| Crystal | Method | Result |
|---|---|---|
| tetragonal SnO(001)/scheelite HfGeO₄(001) interface | ML-r²SCAN+rVV10 with HSE06 band edges | valence band step from HfGeO₄ to SnO 4.18 eV |
| AlN(10-10)/Fe₃Pt interface | ML-r²SCAN | interfacial energy γ 3.22 J m⁻² |